Machine-learning estimates for real and hypothetical materials

When Sc$_2$GaN$_3$ (P6$_3$/mmc, hexagonal) (for T = 300 K) is calculated with ML-r2SCAN, the lattice thermal conductivity without isotope scattering is 17 W/m-K.

We ran ML-r²SCAN+U on BaSrMn$_2$B$_4$O$_{12}$ (P$\bar{1}$, triclinic) (for T = 300 K) and found that its lattice thermal conductivity without isotope scattering is 5 W/m-K.

We ran ML-r2SCAN on ordered CaTe$_{0.25}$Se$_{0.75}$ (R3m, rhombohedral) and found that its r2SCAN-BTE orientationally averaged lattice thermal conductivity at room temperature in the isotopically pure limit is 2.8 W/m-K.

We ran ML-r2SCAN on Mg$_3$Zn$_9$As$_4$Os$_2$Se$_{14}$ (P$\bar{1}$, triclinic) (for T = 300 K) and found that its lattice thermal conductivity without isotope scattering is 4 W/m-K.

When SnVO$_3$F (P2$_1$, monoclinic) (for T = 300 K) is calculated with ML-r²SCAN+rVV10, the lattice thermal conductivity without isotope scattering is 7 W/m-K.

We ran ML-r²SCAN+rVV10 on ordered Cd$_{0.4}$Zn$_{0.6}$S (R3m, rhombohedral) and found that its r2SCAN-BTE orientationally averaged lattice thermal conductivity at room temperature in the isotopically pure limit is 9 W/m-K.

When Al$_4$Ru$_3$O$_{12}$ (C2/m, monoclinic) (temperature: 300) is calculated with ML-r2SCAN, the r2SCAN-BTE orientationally averaged lattice thermal conductivity at room temperature in the isotopically pure limit is 21 W/m-K.

We ran ML-r2SCAN on Ba3Ga(BO3)3 (R-3) (at 300 K) and found that its lattice thermal conductivity without isotope scattering is 3.0 W/m-K.

We ran ML-r²SCAN+U on Ti$_2$MnZnO$_6$ (C2/c, monoclinic) (for T = 300 K) and found that its lattice thermal conductivity without isotope scattering is 5 W/m-K.

We ran ML-r2SCAN on Ca$_5$CdS$_6$ (P$\bar{3}$, trigonal) (for T = 300 K) and found that its lattice thermal conductivity without isotope scattering is 4 W/m-K.

When SrNiPO$_6$ (P312, trigonal) (for T = 300 K) is calculated with ML-r2SCAN, the lattice thermal conductivity without isotope scattering is 8 W/m-K.

We ran ML-r2SCAN on ScP$_3$O$_9$ (C222$_1$, orthorhombic) (for T = 300 K) and found that its lattice thermal conductivity without isotope scattering is 1.7 W/m-K.

When BaCd$_2$P$_2$ (P$\bar{3}$m1, trigonal) is calculated with ML-r²SCAN+rVV10, the r2SCAN-BTE orientationally averaged lattice thermal conductivity at room temperature in the isotopically pure limit is 5 W/m-K.

We ran ML-r2SCAN on Sm2OSeCl2 (P63/m) (at 300 K) and found that its lattice thermal conductivity without isotope scattering is 2.2 W/m-K.

We ran ML-r²SCAN+rVV10 on CsIn$_2$GaSb$_6$ (P1, triclinic) (for T = 300 K) and found that its lattice thermal conductivity without isotope scattering is 1.1 W/m-K.

When Ba2SrTi2O7 (R-3m) is calculated with ML-r2SCAN, the r2SCAN-BTE orientationally averaged lattice thermal conductivity at room temperature in the isotopically pure limit is 4 W/m-K.

We ran ML-r²SCAN+rVV10 on tetragonal ordered Al0.25In0.25Ga0.5AgSe2 (I-4, #82) and found that its r2SCAN-BTE orientationally averaged lattice thermal conductivity at room temperature in the isotopically pure limit is 0.5 W/m-K.

When Sr2BNbO6 (P21/c) is calculated with ML-r2SCAN, the r2SCAN-BTE orientationally averaged lattice thermal conductivity at room temperature in the isotopically pure limit is 2.5 W/m-K.

We ran ML-r²SCAN+rVV10 on Sc$_2$In$_3$Cu$_3$Te$_{21}$N$_6$ (P$\bar{1}$, triclinic) and found that its r2SCAN-BTE orientationally averaged lattice thermal conductivity at room temperature in the isotopically pure limit is 0.9 W/m-K.

When KSbS2 (Cc) (at 300 K) is calculated with ML-r²SCAN+rVV10, the lattice thermal conductivity without isotope scattering is 0.8 W/m-K.

We ran ML-r2SCAN on Sr$_3$Sc$_2$O$_6$ (I4/mmm, tetragonal) (for T = 300 K) and found that its lattice thermal conductivity without isotope scattering is 4 W/m-K.

When Mg$_3$Ga$_2$Ge$_3$O$_{12}$ (Ia$\bar{3}$d, cubic) is calculated with ML-r2SCAN, the r2SCAN-BTE orientationally averaged lattice thermal conductivity at room temperature in the isotopically pure limit is 1.9 W/m-K.

We ran ML-r2SCAN on SrSn2O5 (P3c1) (at 300 K) and found that its lattice thermal conductivity without isotope scattering is 2.8 W/m-K.

We ran ML-r2SCAN on Sb2Te2MoWSe5 (C2/m) (temperature: 300) and found that its r2SCAN-BTE orientationally averaged lattice thermal conductivity at room temperature in the isotopically pure limit is 6 W/m-K.